None of the values below was calculated or measured; each is a machine-learned estimate of what the named method would yield. Some random noise has been added.

With exchange and correlation described by estimated DFT-HSE06, the trapping energy (energy released when the neutral cluster binds one more neutral interstitial) for a single Zr interstitial attached to a vacancy whose nearest neighbours include one N in Si is 3.6 eV.
In the case of the SnS3V cluster in diamond-cubic Ge (Fd3̄m) (remark: all defects neutral), the total vacancy-dopant binding energy from estimated DFT-HSE06 is 6.8 eV.
For a single Li interstitial held at a single N3V defect in α-Ge, the trapping energy (energy released when the neutral cluster binds one more neutral interstitial) expected from estimated DFT-HSE06 is about 2.56 eV.
Note that the estimated DFT-HSE06 binding energy (positive if they attract) (between neutral defects) for a lanthanum substitutional on silicon complexed with manganese in an interstitial position in zinc-blende SiGe (an ordered alloy) is about 1.9 eV.
The short answer is that the estimated DFT-HSE06 binding energy (positive if they attract) (between neutral defects) for a vacancy on the Si sublattice next to a Zr-on-Ge substitution (VSi–ZrGe) in zincblende SiGe (alloy in an ordered configuration) is 2.97 eV.
Q: What is the estimated DFT-HSE06 total binding energy (neutral cluster relative to all its separate neutral parts, positive if bound) for a dopant-vacancy complex of composition SB2V in Si-I? A: 3.8 eV.
